Predictions of a model fitted to DFT (not first-principles results):

(201)-oriented Ca₃InAs₃ surface [No. 64], from the bulk band edges / ML-r2SCAN+rVV10 / ionization potential: 3.78 eV
P-3m1 CaMg2Bi2(10-11) on C2/c GdNbO4(110) / ML-r2SCAN+rVV10 (remark: this method failed a lab check) / interfacial work of separation: 1.09 J/m²
NbMo₂Si₄ [No. 71] / ML-r²SCAN / unscreened plasma frequency: 3.58 eV
Ba₃SnSeS₃ [No. 160] / ML-r2SCAN and r2SCAN+rVV10 / optical permittivity ε_opt: 5.81
NbN contact to ZnTe(001) / ML-r2SCAN with HSE06 band edges (remark: this method failed a lab check) / φBn: 1.35 eV
silicon zirconium aluminum oxide glass (Si₀.₅₇Zr₀.₂₃Al₀.₂O₁.₉) / ML-r2SCAN+rVV10 (remark: a learned potential made the glass) / ΔE_form: -3.14 eV/atom
PrNiGe [No. 109], V_Pr[0], Pr-rich / ML-r²SCAN / formation energy: 4.54 eV
Li₄Ni₃Hf₃Sb₂O₁₆ [No. 5] / ML-r2SCAN+U / formation energy: -2.43 eV/atom
amorphous B46Y35Co19 oxide / ML-r²SCAN (remark: a learned potential made the glass) / zero-frequency dielectric constant: 11.2
Ca₂Ni(SbO₄)₂·2H₂O [No. 2] / ML-HSE / optical permittivity ε_opt: 3.20
amorphous ZrO₂/Ag₃Pd interface / ML-r²SCAN (remark: a learned potential made the glass) / work per unit area to separate the interface without relaxation: 0.61 J/m²
palmierite-type Ba₃V₂O₈(011̄2) grown on α-CdP₂(100) / ML-r2SCAN+rVV10 (remark: this method failed a lab check) / interfacial work of separation: 0.64 J/m²
(131)-oriented CaAg₄Ge₂ surface [No. 65] / ML-r²SCAN / work function Φ: 4.21 eV
I-42d AgAlS2(101) on Pbcn MgTe2O5(010) / ML-r2SCAN+rVV10 (remark: this method failed a lab check) / interfacial work of separation: 0.92 J/m²
PtCu [No. 227], Cu–Pt exchange defect, charge: 0 / ML-r²SCAN / close anti-site pair energy: 0.43 eV
TiNi2Ga on AlSb(001) / ML-r2SCAN with HSE06 band edges (remark: this method failed a lab check) / φBn: 0.88 eV
Na2SrO2(OH)2·5H2O [P21] / ML-r2SCAN+rVV10 / formation energy: -1.43 eV/atom
C₁₃H₁₈N₄S [No. 2], N_C / ML-r2SCAN with HSE06 band edges (remark: further charges may be stable) / ε(1+/0) − Ev: 0.85 eV
amorphous Sb29Te53S18 / ML-r2SCAN with HSE06's shift (remark: a learned potential made the glass; this method failed a lab check) / estimated Tauc-plot optical bandgap: 0.69 eV
Sn0.625Rh0.375/Zn0.9375Mg0.0625Se on Si(001) / ML-HSE06 with spin–orbit coupling (remark: this method failed a lab check) / CBO (Zn₀.₉₃₇₅Mg₀.₀₆₂₅Se relative to Sn₀.₆₂₅Rh₀.₃₇₅): 0.23 eV
Sn₅PtZn₆ [No. 71] / ML-r²SCAN / unscreened plasma frequency: 6.22 eV
Li2SmGdTe2O2 [Pm], (001) surface, from the bulk band edges / ML-HSE (remark: 4f levels left out) / ionization potential: 4.39 eV
ZnNd₂Sc₂O₇ [No. 136] / ML-r²SCAN / CBM effective mass: 0.88 m_0
1L α-In₂Se₃ (octahedral In down) contacted by 1T-TaSe₂ / ML-r2SCAN+rVV10 with HSE06 band edges (remark: this method failed a lab check) / φBn: -0.13 eV
KLaAlI₆ [No. 163] / ML-HSE / estimated band gap Eg: 1.82 eV
ZnBeGe2N4 [I-4], Cr on Be's site / ML-HSE (remark: further charges may be stable) / ε(1+/0) − Ev: 2.45 eV
PdPb₂ contact to GaAs(100) / ML-r2SCAN with HSE06 band edges (remark: this method failed a lab check) / φBn: 0.78 eV
Ho₂Tc₃BiAs₃ [No. 188] / ML-r²SCAN / formation energy: -0.68 eV/atom
Sb₂OS₂ [No. 12] / ML-HSE / optical permittivity ε_opt: 7.79
Li₂HfAs₂ [No. 164], vanadium on the lithium site / ML-HSE (remark: further charges may be stable) / ε(1+/0) − Ev: 0.27 eV
bilayer ScOCl / ML-r2SCAN+rVV10 (remark: this method failed a lab check) / work of adhesion: 0.209 J/m²
LiBaMnS₃ [No. 11], V_S / ML-DD-RSH-CAM (remark: further charges may be stable) / ε(1+/0) − Ev: 1.32 eV